# Neural-network predictions (not simulated directly)

Within ML-r²SCAN+rVV10, a film of ZnF$_{2}$(100) on KNdTe$_{2}$(10$\bar{1}$4) (remark: this method failed a lab check) is found to have a separation work of 0.81 J m⁻². BaPdZn$_{2}$ in R$\bar{3}$m, rhombohedral was studied in ML-DFT-r2SCAN, where its ρ(300 K) equals 24.5 uOhm cm. amorphous Hf$_{23.4}$La$_{9}$Ba$_{3.6}$O$_{64}$ was studied in ML-r²SCAN+rVV10 (remark: a learned potential made the glass), where its density (d) equals 8.00 g cm⁻³. The (110) surface of AlSb in F-43m was studied in an ML model of the study of adsorption in HSE06 (starting from r²SCAN+rVV10's structures), where its ΔE$_{ads}$(CO) at the HSE06 level equals -0.51 eV. Within an ML model of a learned potential, amorphous Al$_{24.9}$Si$_{8.8}$Y$_{4.6}$O$_{61.8}$ is found to have a mass per unit volume of 3.07 g cm⁻³. Within ML-DFT-HSE06, Ba$_{4}$O$_{12}$Th$_{3}$Ti in P$\bar{3}$m1, trigonal (remark: without LO-TO splitting) is found to have a highest phonon wavenumber at q = 0 (without LO–TO splitting) of 744 1/cm. Au$_{3}$BaGaSSe$_{3}$ in P4/nmm, tetragonal was studied in ML-r²SCAN+U and HSE06, where its ε$_{∞}$ equals 6.93. the 1L-PtSe$_{2}$/NbN(100) interface was studied in ML-r²SCAN+rVV10 with HSE06 band edges (remark: this method failed a lab check), where its n-type barrier height equals 0.65 eV.